Estimates for ideal, clean interfaces

Fm-3m Fe3Si(111) on Pm-3m CsPbF3(100) was studied in ML-estimated r2SCAN+rVV10 (remark: this method failed a lab check: work of separation), where its work of interfacial separation equals 1.6 J m-2.

Within ML-estimated r2SCAN+rVV10, Ru₅Si₃ (010) (Pbam) on Hf₂Si (211) (I4/mcm) is found to have a work of interfacial separation of 4.8 J m-2.

Within ML-estimated r2SCAN+rVV10, Im-3m Ta(110) on P63mc CdSe(11-20) (remark: this method failed a lab check: work of separation) is found to have a work of interfacial separation of 2.1 J m-2.

TbTe (100) (Fm3̄m) on Mo (110) (Im3̄m) was studied in ML-estimated r2SCAN+rVV10, where its work of interfacial separation equals 2.2 J m-2.

Within ML-estimated r2SCAN+rVV10, P213 FeSi(100) on Fm-3m CsF(110) is found to have a work of interfacial separation of 0.7 J m-2.

Within ML-estimated r2SCAN+rVV10, AgInSe₂ (110) (I4̄2d) on As₂Se₃ (010) (P2₁/c) is found to have a work of interfacial separation of 0.3 J m-2.

Within ML-estimated r2SCAN+rVV10, SrCN₂ (011̄2) (R3̄m) on AlInP₂ (112) (P4̄m2) [zincblende (110)] is found to have a work of interfacial separation of 1.1 J m-2.

Within ML-estimated r2SCAN+rVV10, LuPd (100) (Pm3̄m) on NbB (010) (Cmcm) is found to have a work of interfacial separation of 3.7 J m-2.

Mo₂GaC (101̄2) (P6₃/mmc) on Hf₂Si (211) (I4/mcm) was studied in ML-estimated r2SCAN+rVV10, where its work of interfacial separation equals 3.7 J m-2.

Nb₃Sn (110) (Pm3̄n) on Cs (110) (Im3̄m) was studied in ML-estimated r2SCAN+rVV10, where its work of interfacial separation equals 1 J m-2.

Within ML-estimated r2SCAN+rVV10, Si (111) (Fd3̄m) on Ca₂SnO₄ (010) (Pbam) is found to have a work of interfacial separation of 2.6 J m-2.

PtIn₂ (110) (Fm3̄m) on MnF₂ (110) (P4₂/mnm) was studied in ML-estimated r2SCAN+rVV10 (remark: this method failed a lab check: work of separation), where its work of interfacial separation equals 0.6 J m-2.

Rh (111) on top of YSi (010) was studied in ML-estimated r2SCAN+rVV10 (remark: this method has passed no lab check, and failed one on pairs that react), where its work of separation (WoS) equals 3.5 J m-2.

Pt₃Ge₂ (100) (Pnma) on TaB (010) (Cmcm) was studied in ML-estimated r2SCAN+rVV10, where its work of interfacial separation equals 4.9 J m-2.

Within ML-estimated r2SCAN+rVV10, MnS (100) (Fm3̄m) on LaAlO₃ (101̄4) (R3̄c) is found to have a work of interfacial separation of 1.1 J m-2.

Within ML-estimated r2SCAN+rVV10, PbTi₃O₇ (001) (P2₁/m) on Sm₂O₂S (0001) (P3̄m1) is found to have a work of interfacial separation of 1.9 J m-2.